Co$_{2}$Ga$_{4}$Mg$_{3}$ [C2/m]
functional: ML-r2SCAN meta-GGA
hydrostatic bulk modulus: 76 GPa

GaLa$_{2}$Ni$_{2}$ [C2/c]
functional: ML-r2SCAN meta-GGA
hydrostatic bulk modulus: 75 GPa

Cl$_{2}$F$_{2}$Li$_{5}$O$_{8}$V [P2$_{1}$/c]
functional: ML-r²SCAN+U
hydrostatic bulk modulus: 38 GPa

Pb$_{8}$S$_{16}$SeSi$_{3}$ [Cc]
functional: ML-r2SCAN meta-GGA
hydrostatic bulk modulus: 29 GPa

Gd$_{3}$Ni$_{8}$Si$_{9}$U [Cccm]
functional: ML-r2SCAN meta-GGA
hydrostatic bulk modulus: 148 GPa

Al$_{4}$GaRh [I4$_{1}$/amd]
functional: ML-r2SCAN meta-GGA
hydrostatic bulk modulus: 108 GPa

Bi$_{2}$Ho$_{6}$Se$_{3}$Te [P$\bar{1}$]
functional: ML-r²SCAN+rVV10
hydrostatic bulk modulus: 70 GPa

CoFe$_{3}$Si$_{4}$ [P2$_{1}$]
functional: ML-r²SCAN+rVV10
hydrostatic bulk modulus: 222 GPa

Ag$_{5}$Al$_{3}$ [Amm2]
functional: ML-r2SCAN meta-GGA
hydrostatic bulk modulus: 105 GPa

AsNbF10 [P-1]
functional: ML-r²SCAN+rVV10
hydrostatic bulk modulus: 14 GPa

Cr$_{2}$Mo$_{3}$V$_{7}$ [I4/mmm]
functional: ML-r2SCAN meta-GGA
hydrostatic bulk modulus: 174 GPa

Ca$_{5}$F$_{11}$O [P1]
functional: ML-r²SCAN+U
hydrostatic bulk modulus: 78 GPa

Ba$_{2}$Cu$_{3}$Si$_{4}$Sn [P$\bar{4}$m2]
functional: ML-r2SCAN meta-GGA
hydrostatic bulk modulus: 72 GPa

As$_{6}$Cr$_{2}$MnS$_{18}$ [P1]
functional: ML-r²SCAN+rVV10
hydrostatic bulk modulus: 21 GPa

P$_{5}$Sb$_{3}$Si$_{2}$Zn$_{3}$ [P$\bar{4}$3m]
functional: ML-r²SCAN+rVV10
hydrostatic bulk modulus: 69 GPa

Mg10P18Au [P-62m]
functional: ML-r2SCAN meta-GGA
hydrostatic bulk modulus: 65 GPa

Lu$_{3}$Pd$_{2}$Zn [P4/mmm]
functional: ML-r2SCAN meta-GGA
hydrostatic bulk modulus: 96 GPa

AsCoCuS$_{4}$ [Imma]
functional: ML-r2SCAN meta-GGA
hydrostatic bulk modulus: 96 GPa

Se$_{4}$V$_{3}$ [P6$_{3}$/m]
functional: ML-r2SCAN meta-GGA
hydrostatic bulk modulus: 47 GPa

In$_{5}$Rh$_{20}$Y$_{9}$Zn$_{6}$ [P31m]
functional: ML-r2SCAN meta-GGA
hydrostatic bulk modulus: 137 GPa

Al$_{20}$W$_{2}$Y [Fd$\bar{3}$m]
functional: ML-r2SCAN meta-GGA
hydrostatic bulk modulus: 108 GPa

Al$_{3}$Co$_{2}$Cu$_{2}$NiSc [Amm2]
functional: ML-r2SCAN meta-GGA
hydrostatic bulk modulus: 134 GPa

Zr2V(PO4)3 [R-3c]
functional: ML-r²SCAN+U
hydrostatic bulk modulus: 142 GPa

Ba$_{2}$NbO$_{6}$Tb [I4/m]
functional: ML-r2SCAN meta-GGA
hydrostatic bulk modulus: 146 GPa

O$_{13}$P$_{4}$Sr$_{3}$ [P$\bar{1}$]
functional: ML-r2SCAN meta-GGA
hydrostatic bulk modulus: 59 GPa

As$_{3}$FeLiO$_{9}$ [P2$_{1}$2$_{1}$2$_{1}$]
functional: ML-r²SCAN+U
hydrostatic bulk modulus: 83 GPa

AlBa$_{2}$SbSe$_{5}$ [Cmc2$_{1}$]
functional: ML-r²SCAN+rVV10
hydrostatic bulk modulus: 41 GPa

Pb$_{4}$Sc$_{5}$ [Pnma]
functional: ML-r2SCAN meta-GGA
hydrostatic bulk modulus: 65 GPa

Y8GeSe4S3 [R-3m]
functional: ML-r2SCAN meta-GGA
hydrostatic bulk modulus: 84 GPa

AlS$_{10}$SbSnTa$_{4}$ [P$\bar{1}$]
functional: ML-r²SCAN+rVV10
hydrostatic bulk modulus: 42 GPa

B$_{2}$BaMo$_{2}$ [P4/mbm]
functional: ML-r2SCAN meta-GGA
hydrostatic bulk modulus: 108 GPa

Ge$_{2}$Na$_{5}$ [R$\bar{3}$m]
functional: ML-r2SCAN meta-GGA
hydrostatic bulk modulus: 19 GPa